Estimates, from a fitted model

Columns: ML-estimated band gap [electron volts]; ML-estimated ΔH_f [eV/atom]; ML-estimated total thermal conductivity [W/(m K)]; ML-estimated static dielectric constant
LiScTe2 [R-3m] = 1.20, -1.4, 1.7, 21.9
AgPrS₂ = 2.07, -1.5, 1.0, 19.5
CdGeSe₄Sr = 2.45, -1.0, 0.80, 11.0
K₂S₅Sn₂ = 2.27, -0.9, 1.3, 10.8
As₃Ca₃Cs₃S₁₈Sm₄ = 2.53, -1.5, 0.75, 12.7
BiBr₆K₂Li = 2.67, -1.4, 0.33, 12.8
HgLuSe₂ = 1.54, -1.3, 1.0, 17.7
Ba2Mn2O5 = 1.77, -2.6, 2.6, 17.6
ordered Si₀.₅Ge₀.₅Se₂ = 2.35, -0.46, 2.0, 9.0
LiIn₀.₈₇Ga₀.₁₃Te₂ = 1.78, -0.69, 2.5, 9.5
MgGa₁.₉₆Al₀.₀₄Se₄ = 2.93, -1.0, 2.0, 9.2
I₂La₂O₇P₂Zn₂ = 4.16, -2.5, 1.9, 10.2
Sr₃.₉₉₆La₀.₀₀₄Yb₁₄O₂₅ = 4.41, -3.6, 3.3, 18.9
Br₂C₄K₂O₄Pd = 2.95, -1.1, 1.5, 4.90
Ba0.02Sr2.98N0.92O0.06Sb = 1.16, -1.1, 1.6, 25.6
KF₀.₈Cl₀.₂ = 9.06, -2.8, 4.1, 5.4
Cu2TeWO6 = 2.36, -1.4, 1.1, 15.4
CuFe₀.₉₇Mn₀.₀₃O₂ = 1.30, -1.3, 6.5, 16.0
BaRb₂S₄Si = 4.11, -1.6, 0.8, 8.9
K₀.₀₅Na₀.₉₅Cl [No. 225] = 8.35, -2.1, 4.4, 5.8
Al₄As₉Ba₇ = 1.26, -1.1, 1.1, 16.8
Sr₁.₄Ni₀.₆ScWO₆ = 2.53, -2.9, 2.5, 19.3
Ni₀.₉₆Cu₀.₀₄O = 3.45, -1.2, 20, 12.3
AuBrMnSe₂ = 1.53, -0.48, 1.1, 12.1
Bi₃Br₂LiO₄ = 2.96, -1.4, 0.9, 33.7
CrK₄O₅ = 1.93, -1.9, 1.6, 7.2
AgBiPt₂S₆ = 0.92, -0.30, 1.9, 20.0
Cd₀.₀₈Ca₀.₉₂O = 5.95, -3.1, 7.6, 12.7
Ag₂Al₂Se₆Si = 2.72, -0.70, 0.50, 9.0
CdFe₁.₆Mn₀.₄O₄ = 1.65, -1.7, 4.7, 14.9
Ga₆Se₁₇TiYb₂Zn₃ = 1.81, -1.0, 1.2, 11.5
Sr4K6Ag12Se13 = 1.61, -1.0, 0.63, 12.7